crystal & symmetry & system & method & remark & result \\
\hline
Gd3Si5 on α-Ga2O3(0001) & - & - & ML-r2SCAN with HSE06 band edges & this method failed a lab check; 4f levels left out & electron barrier 0.11 eV \\
Hg & Cmce & dilute Se solute & ML-r2SCAN+rVV10 & - & heat of solution from its element -0.04 eV \\
Cu5NiPt2 & Pbam, No. 55 & - & ML-r²SCAN & - & estimated band gap 0.00 eV \\
Al(100)–ML SnS2 interface & - & - & ML-r2SCAN+rVV10 & - & unrelaxed work of separation 7.55 J/m² \\
NiIrPt2 & Cmmm, No. 65 & - & ML-r²SCAN & - & plasma frequency 6.89 eV \\
R-3c Ba3W2O9(01-12) on P4/mmm Ca3BN3(110) & - & - & ML-r2SCAN+rVV10 with HSE06 band edges & - & valence offset (film less substrate) -3.94 eV \\
LaYO3 & Pnma, No. 62 & Gd on the La site (Gd_La), growth conditions most conducive to defect formation & ML-r2SCAN with HSE06 band edges & further charges may be stable & formation energy with Fermi level in mid gap 0.03 eV \\
TaTi2NbCo2Te2 & P4/mmm & - & ML-r²SCAN & - & formation energy -0.32 eV/atom \\
a-SiO2/a-HfO2 heterostructure with a ternary oxide interlayer of 75 cation% Ag and 25 cation% Cs & - & - & ML-r²SCAN & a learned potential made the glass; this method failed a lab check; the HfO2 is largely crystalline & threshold shift -1.351 V \\
GaGeSbO6 & P-31c, No. 163 & - & ML-r2SCAN+U & - & electron effective mass 0.239 m_e \\
Ca6B(CN2)2N3 & P21212 & - & ML-r²SCAN & - & estimated band gap 1.88 eV \\
interface of Al0.25Ga0.75As0.6875P0.3125 with GaP, strained to GaAs (110) & - & - & ML-HSE06+SOC & this method failed a lab check & hole barrier from the first layer into the second 0.09 eV \\